compound; symmetry; system; theory; remark; result
orthorhombic Ag2 La1 Mg4; Cmmm, no. 65; (131) facet; ML-r2SCAN; -; electron work function 3.6 eV
tetragonal N5 Sc4 Ta1; I4, no. 79; V_{N} (q = 0) center, nitrogen chemical potential at its upper limit; ML-r2SCAN; -; ΔEf 4.1 eV
monoclinic Cr1 Sb2 Se4; C2/m, no. 12; -; ML-r2SCAN+rVV10; -; ωp 1.3 eV
monoclinic F8 Ra1 Sr2 V1; P2/m, no. 10; -; ML-r2SCAN+U; -; B0 64 GPa
tetragonal N1 Ta1 Y1; P4/nmm, no. 129; -; ML-r2SCAN; -; room-temperature resistivity 29 μΩ cm
amorphous Zr73Na27 oxynitride with 23% N; -; -; ML-r2SCAN+rVV10; a learned potential made the glass; mass per unit volume 4.9 g/cm³
InGaAs (12.5% In)/Zn0.8125Mg0.1875S0.6875Te0.3125 interface on InP(001); -; -; ML-HSE06 with spin–orbit coupling; this method failed a lab check; conduction band offset of Zn0.8125Mg0.1875S0.6875Te0.3125 with respect to In0.125Ga0.875As 0.6 eV
WSe2; R3m; Br on Se's site; ML-r2SCAN+rVV10 with HSE06 band edges; further charges may be stable; (+1/0) donor level above the valence band 1.3 eV
largely disordered Mo3Ta on amorphous HfO2 with 4.5 O/nm² between them; -; -; ML-r2SCAN; "a learned potential made the glass; this method failed a lab check"; effective work function 4.1 eV
film of RuSb on 6H-SiC(0001); -; -; ML-r2SCAN; -; interface energy per unit area 1.3 J m⁻²
tetragonal Ge1 La1 Pd4 Si3 Sr1; P4/mmm, no. 123; (113) facet; ML-r2SCAN; -; surface energy per unit area 1.1 J m⁻²
Yb2Sn2O7; Fd-3m; -; ML-r2SCAN; -; predicted bandgap 0.6 eV
CsFBr3; I4/mmm; at 300 K; ML-r2SCAN+rVV10; -; lattice thermal conductivity κ_pure of isotopically pure material 0.5 W/(m K)
P4/nmm BaHCl(101) on P63/mmc InGaO3(11-20); -; -; ML-r2SCAN+rVV10; this method failed a lab check; interfacial work of separation 1.1 J m⁻²
GaP/Al0.4375Ga0.5625As0.75P0.25 interface on GaAs(001); -; -; ML-HSE06 with spin–orbit coupling; this method failed a lab check; valence band offset of GaP with respect to Al0.4375Ga0.5625As0.75P0.25 0.1 eV
tetragonal Ag1 B1 Hg2 S4; I-42m, no. 121; V_{S} center; ML-r2SCAN with HSE06 band edges; further charges may be stable; (0/−1) acceptor level above the valence band 1.3 eV
β-Al1.25In0.25Ga0.5O3/β-Al0.75In0.25GaO3 interface on β-Al0.5Ga1.5O3(−201); -; -; an ML model of a dielectric-dependent hybrid with spin–orbit coupling; this method failed a lab check; valence band offset of β-Al1.25In0.25Ga0.5O3 with respect to β-Al0.75In0.25GaO3 -0.2 eV
orthorhombic La7 Mo7 O30; Pmmn, no. 59; V_{O} center; ML-DD-RSH-CAM; further charges may be stable; (0/−1) acceptor level above the valence band 2.2 eV
trigonal K2 S2 Sn1; P31m, no. 157; -; ML-HSEsol; -; enthalpy of formation -1.0 eV/atom
orthorhombic In1 O4 P1; Imma, no. 74; -; ML-r2SCAN; without LO-TO splitting; top zone-centre optical mode 1169 cm^-1
rhombohedral Mg7 Mo1 Ni22 O45; R3, no. 146; -; ML-HSE06; -; predicted bandgap 1.5 eV
monoclinic Eu4 Nb2 O10 S2 Ta1; C2, no. 5; -; ML-r2SCAN; -; B0 122 GPa
Te0.35Si0.26Se0.24As0.15 glass; -; -; ML-r2SCAN+D3; a learned potential made the glass; ΔEf -0.1 eV/atom
Si0.7Sc0.2Mg0.1O1.8 glass; -; -; an ML model of a learned potential; -; density (d) 2.5 g/cm³
hexagonal MoTe2(0001) with a hexagonal Si3N4(10-10) overlayer; -; -; ML-r2SCAN+rVV10 with HSE06 band edges; -; valence band offset of Si3N4 with respect to MoTe2 -1.3 eV
monoclinic Mn9 S16 Sn1 Ti2; C2/m, no. 12; -; ML-r2SCAN; -; B0 60 GPa
trigonal Mg2 S1 Te1; P3m1, no. 156; -; ML-r2SCAN and r2SCAN+rVV10; -; static dielectric constant 7
KTl2VSe4; P212121; -; ML-r2SCAN+rVV10; -; enthalpy of formation -0.8 eV/atom
Cr6Cu2Al; C2/m; (100) surface; ML-r2SCAN; -; electron work function 4.3 eV
cubic In2 O1 Ti3; P4132, no. 213; (100) facet; ML-r2SCAN; -; surface energy per unit area 1.3 J m⁻²
orthorhombic Bi1 K1 Ni1 O6 Te1; Cmmm, no. 65; -; ML-HSE06; -; high-frequency dielectric constant ε∞ 4.3
orthorhombic Pd5 Sn3; Pbam, no. 55; (201) facet; ML-r2SCAN; -; hydrogen adsorption energy calculated with the r²SCAN functional -0.4 eV